Estimated by a model fitted to DFT

| crystal | method | remark | result |
|---|---|---|---|
| cubic K₂SnCl₆(111) grown on cubic BAs(111)B | ML-r2SCAN+rVV10 | - | interface separation energy 1.1 J/m² |
| La(111)/Ca-terminated CaSnO₃(010) | ML-r2SCAN+rVV10 | this method failed a lab check: a work of adhesion's change between two substrates | work of interfacial separation per unit area 1.5 J/m² |
| RuAl(110)/B-terminated TaB₂(0001) | ML-r2SCAN+rVV10 | this method has passed no lab check, and failed one on pairs that react | work of interfacial separation per unit area 4.1 J/m² |
| hexagonal Tb(101̄0) grown on hexagonal LaCu₂(0001) | ML-r2SCAN+rVV10 | - | interface separation energy 2.9 J/m² |
| C2/c Cu6Sn5(001) on Pm-3m Pd3Sn(100) | ML-r2SCAN+rVV10 | - | interface separation energy 3.1 J/m² |
| cubic TmTl(110) grown on orthorhombic GdAlO₃(110) | ML-r2SCAN+rVV10 | this method failed a lab check: work of separation | interface separation energy 1.8 J/m² |
| cubic Ir(100) grown on tetragonal MnIr(110) | ML-r2SCAN+rVV10 | - | interface separation energy 5.7 J/m² |
| Pnma ThS2(001) on P-3m1 CaCd2P2(0001) | ML-r2SCAN+rVV10 | - | interface separation energy 1.1 J/m² |